Every entry in this file is a machine-learned estimate of what the listed functional would return, not a calculated or measured result. Some random noise has been added.

The ML-predicted r2SCAN result for the minimum segregation energy (interface minus semiconductor interior, at the most favourable site) of a single Pt interstitial where TiNi2Ga meets Si (111) (remark: an idealized interface) is about -1.5 eV.
For an interstitial Zn atom at an interface site in the NbIr3/Ge (110) stack (remark: an idealized interface), the ML-predicted r2SCAN dopant segregation energy (positive if the dopant prefers the semiconductor interior to every interface site) is about -2.33 eV.
The ML-predicted r2SCAN result for the best-site segregation energy (interface minus semiconductor interior) of the Ni3Si/Ge (111) interface with an interstitial Au atom (remark: an idealized interface) is -2.4 eV.
With exchange and correlation described by ML-predicted r2SCAN, the interfacial dopant segregation energy for Zn on the Si sublattice placed at the TaMoN-on-SiGe (110) interface (remark: an idealized interface) is about -0.5 eV.
ML-predicted r2SCAN dopant segregation energy (positive if the dopant prefers the semiconductor interior to every interface site) for an interstitial Ag atom at the interface between PdGe (MnP type) and Ge (111) (remark: an idealized interface): -2.3 eV.
System: interstitial Fe at the plane of contact between HfGe2 (C49) and Si (001) (remark: an idealized interface); functional: ML-predicted r2SCAN; bulk-to-interface segregation energy: about -2.2 eV.
With exchange and correlation described by ML-predicted r2SCAN, the bulk-to-interface segregation energy for an extra Nb atom between lattice sites at the interface of Si (001) with an overlayer of Y5Ge3 (remark: an idealized interface) is -2.01 eV.
As for Ru at an interstitial site at the WSi2/SiGe (110) interface (remark: an idealized interface), the best-site segregation energy with ML-predicted r2SCAN comes out at -1.9 eV.
When one Cu atom in an interstitial position at the SiGe (110) face beneath a layer of Na (remark: an idealized interface) is treated with ML-predicted r2SCAN, the segregation energy (energy change on moving the dopant from inside the semiconductor to its most stable interface site) is -1.24 eV.
[ML-predicted r2SCAN] The best-site segregation energy for an interstitial Hf atom sitting between the CoSi2 (fluorite type) film and the Si (111) surface (remark: an idealized interface) is -1.48 eV.
Note on a substitutional In atom sitting between the TaPt3 film and the Si (110) surface (remark: an idealized interface): segregation energy (energy change on moving the dopant from inside the semiconductor to its most stable interface site) with ML-predicted r2SCAN is -1.8 eV.
If you need the solute segregation energy (energy with the dopant at its preferred interface site less that with it in the semiconductor) for ErZn12 on SiGe (110) with the Al_i defect at the interface (remark: an idealized interface), ML-predicted r2SCAN gives -2.91 eV.
